| Compound | Functional | Remark | Mean bond length [Å] |
|---|---|---|---|
| a-As₆₄Te₃₆ (at.%) | ML-r2SCAN+rVV10 | a learned potential made the glass | 2.58 |
| a-(SnO₂)₀.₅₈₂(In₂O₃)₀.₂₄₈(Bi₂O₃)₀.₁₇ | ML-r2SCAN+rVV10 | a learned potential made the glass | 2.16 |
| a-TiO₂–ZrO₂ (89 mol% TiO₂, 11 mol% ZrO₂) | ML-r2SCAN+rVV10 | a learned potential made the glass | 1.97 |
| Mo₈₃Cu₁₇ metallic glass (at.%) | ML-r2SCAN | a learned potential made the glass | 2.83 |
| a-Zr₀.₄₃Y₀.₃₄Hf₀.₂₃O₁.₁₃N₀.₄₆ | ML-r2SCAN+rVV10 | a learned potential made the glass | 2.20 |
| a-(Y₂O₃)₀.₃₉₉(ZrO₂)₀.₆₀₁ | ML-r2SCAN+rVV10 | a learned potential made the glass | 2.22 |
| a-Sn₈Ge₁₃Se₇₉ (at.%) | ML-r2SCAN+rVV10 | a learned potential made the glass | 2.43 |
| a-Al₀.₆₄Si₀.₂₂B₀.₁₄O₀.₆₄N₀.₆₄ | ML-r2SCAN+rVV10 | a learned potential made the glass | 1.78 |
| a-(WO₃)₀.₄₇₅(SnO₂)₀.₄₂(In₂O₃)₀.₁₀₅ | ML-r2SCAN+rVV10 | a learned potential made the glass | 1.99 |
| Co₈₃W₁₀Zr₇ metallic glass (at.%) | ML-r2SCAN | a learned potential made the glass | 2.59 |
| amorphous Ti80B14P6 | ML-r2SCAN | a learned potential made the glass | 2.77 |
| a-In₂O₃–SiO₂–MgO (70.9 mol% In₂O₃, 18.8 mol% SiO₂, 10.3 mol% MgO) | ML-r2SCAN+rVV10 | a learned potential made the glass | 2.11 |
| Fe₆₃Zr₂₀B₁₇ metallic glass (at.%) | ML-r2SCAN | a learned potential made the glass | 2.62 |
| a-(Al₂O₃)₀.₅₂₇(HfO₂)₀.₄₇₃ | ML-r2SCAN+rVV10 | a learned potential made the glass | 1.92 |
| amorphous In59Nb41 oxide | ML-r2SCAN+rVV10 | a learned potential made the glass | 2.09 |
| a-Sn₇Ge₁₅Te₃₇Se₄₁ (at.%) | ML-r2SCAN+rVV10 | a learned potential made the glass | 2.58 |